Machine-learning estimates, not calculations

ML-estimated r2SCAN+rVV10 run on Fm-3m Co2MnSi(110) on P4/nmm LaCuOSe(100) (remark: this method failed a lab check: work of separation) finished: ideal work of separation = 1.52 J m⁻²
ML-estimated r2SCAN+rVV10 run on Cu3Au(111) on GaN(10−10) (wurtzite structure) (remark: this method failed its lab check) finished: ideal work of separation = 1.81 J m⁻²
ML-estimated r2SCAN+rVV10 run on NaTaO3(120) with a CuAu(101) overlayer (remark: this method failed a lab check: a work of adhesion's change between two substrates) finished: ideal work of separation = 0.55 J m⁻²
ML-estimated r2SCAN+rVV10 run on FeNi3(100) (Pm-3m) on NbB(010) (Cmcm) finished: ideal work of separation = 4.77 J m⁻²
ML-estimated r2SCAN+rVV10 run on Ti-terminated Ti2GaC(0001) with a Cd(0001) overlayer (remark: this method has passed no lab check, and failed one on pairs that react) finished: ideal work of separation = 3.12 J m⁻²
ML-estimated r2SCAN+rVV10 run on P63/mmc Re(10-10) on Pnma SrZnO2(001) (remark: this method failed a lab check: work of separation) finished: ideal work of separation = 1.92 J m⁻²
ML-estimated r2SCAN+rVV10 run on P63/mmc Ru(10-10) on Cmcm ZrSi2(001) finished: ideal work of separation = 4.49 J m⁻²
ML-estimated r2SCAN+rVV10 run on Sr3GaN3(0001) (P63/m) on SrUO4(01-12) (R-3m) finished: ideal work of separation = 1.32 J m⁻²
ML-estimated r2SCAN+rVV10 run on Hf3Al3C5(0001) (P63/mmc) on TiSi2(001) (Fddd) finished: ideal work of separation = 3.03 J m⁻²
ML-estimated r2SCAN+rVV10 run on Mn2Au(001) (I4/mmm) on Fe3Al(100) (Fm-3m) finished: ideal work of separation = 4.12 J m⁻²
ML-estimated r2SCAN+rVV10 run on P-3m1 Ge2As2Te5(0001) on Fm-3m K2Pt(111) finished: ideal work of separation = 0.35 J m⁻²
ML-estimated r2SCAN+rVV10 run on Ga(100) (Cmce) on Bi2O2Se(103) (I4/mmm) (remark: this method failed a lab check: work of separation) finished: ideal work of separation = 0.79 J m⁻²